{"compound": "tetragonal TaTi₂ScO₈", "space_group": "I4̄m2, #119", "system": "(100) face, from the bulk band edges", "method": "ML-r²SCAN", "conduction band minimum below the vacuum level [eV]": 4.69}
{"compound": "monoclinic Sr₅Sb₂As₂", "space_group": "P2₁/c, #14", "system": "(100) face, from the bulk band edges", "method": "ML-HSE06", "conduction band minimum below the vacuum level [eV]": 3.15}
{"compound": "orthorhombic TiTl₂O₅", "space_group": "Pnma, #62", "system": "(100) face, from the bulk band edges", "method": "ML-HSE06", "conduction band minimum below the vacuum level [eV]": 5.73}
{"compound": "orthorhombic CuMgO₃", "space_group": "Pnma, #62", "system": "(010) face, from the bulk band edges", "method": "ML-HSE06", "conduction band minimum below the vacuum level [eV]": 5.89}
{"compound": "Li7TaO6", "space_group": "R3", "system": "(01-12) surface, from the bulk band edges", "method": "ML-r²SCAN", "conduction band minimum below the vacuum level [eV]": 0.28}
{"compound": "Nb2O5", "space_group": "C2/m", "system": "(010) surface, from the bulk band edges", "method": "ML-HSE06", "conduction band minimum below the vacuum level [eV]": 4.37}
{"compound": "MgIrF6", "space_group": "R-3", "system": "(01-12) surface, from the bulk band edges", "method": "ML-HSE06", "conduction band minimum below the vacuum level [eV]": 6.81}
{"compound": "tetragonal SnZnLi₂S₄", "space_group": "I4̄, #82", "system": "(110) face, from the bulk band edges", "method": "ML-HSE06", "conduction band minimum below the vacuum level [eV]": 3.78}
{"compound": "Ca4TlGaO7", "space_group": "P21/m", "system": "(20-3) surface, from the bulk band edges", "method": "ML-r²SCAN", "conduction band minimum below the vacuum level [eV]": 2.80}
{"compound": "rhombohedral GaLiK₂F₆", "space_group": "R3̄m, #166", "system": "(112̄0) face, from the bulk band edges", "method": "ML-HSE06", "conduction band minimum below the vacuum level [eV]": 1.20}
{"compound": "monoclinic Ta₃CuO₈", "space_group": "C2/c, #15", "system": "(111̄) face, from the bulk band edges", "method": "ML-r²SCAN", "conduction band minimum below the vacuum level [eV]": 4.78}
{"compound": "monoclinic Ag₃YAs₂S₈", "space_group": "C2/c, #15", "system": "(001) face, from the bulk band edges", "method": "ML-HSE06", "conduction band minimum below the vacuum level [eV]": 4.19}
{"compound": "trigonal Hg₂CaCs₃F₉", "space_group": "P3̄m1, #164", "system": "(0001) face, from the bulk band edges", "method": "ML-HSE06", "conduction band minimum below the vacuum level [eV]": 3.07}
{"compound": "rhombohedral Na₃NSeO₃", "space_group": "R3c, #161", "system": "(0001) face, from the bulk band edges", "method": "ML-r²SCAN", "conduction band minimum below the vacuum level [eV]": 1.54}
{"compound": "monoclinic AlScBa₂O₅", "space_group": "P2₁/c, #14", "system": "(100) face, from the bulk band edges", "method": "ML-r²SCAN", "conduction band minimum below the vacuum level [eV]": 1.33}
{"compound": "SrTeO3", "space_group": "P41", "system": "(210) surface, from the bulk band edges", "method": "ML-r²SCAN", "conduction band minimum below the vacuum level [eV]": 2.06}
{"compound": "HgGa4As4Te", "space_group": "R3m", "system": "(0001) surface, from the bulk band edges", "method": "ML-HSE06", "conduction band minimum below the vacuum level [eV]": 4.03}
{"compound": "orthorhombic Zr₆Y₂O₁₅", "space_group": "Amm2, #38", "system": "(013) face, from the bulk band edges", "method": "ML-r²SCAN", "conduction band minimum below the vacuum level [eV]": 2.71}
{"compound": "BaBiO(PO4)", "space_group": "P-1", "system": "(010) surface, from the bulk band edges", "method": "ML-r²SCAN", "conduction band minimum below the vacuum level [eV]": 2.46}
{"compound": "Cs2CoCl4", "space_group": "Pnma", "system": "(110) surface, from the bulk band edges", "method": "ML-HSE06", "conduction band minimum below the vacuum level [eV]": 2.56}
{"compound": "trigonal Ag₆Al₈Cs₂TeSe₁₂S₃", "space_group": "P3m1, #156", "system": "(0001) face, from the bulk band edges", "method": "ML-HSE06", "conduction band minimum below the vacuum level [eV]": 1.59}
{"compound": "tetragonal SnBeP₂", "space_group": "I4̄2d, #122", "system": "(110) face, from the bulk band edges", "method": "ML-r²SCAN", "conduction band minimum below the vacuum level [eV]": 4.21}
{"compound": "triclinic RuRb₃F₆", "space_group": "P1̄, #2", "system": "(101) face, from the bulk band edges", "method": "ML-r²SCAN", "conduction band minimum below the vacuum level [eV]": 2.73}
{"compound": "orthorhombic VSc₃O₆", "space_group": "Ibca, #73", "system": "(111) face, from the bulk band edges", "method": "ML-r²SCAN", "conduction band minimum below the vacuum level [eV]": 3.22}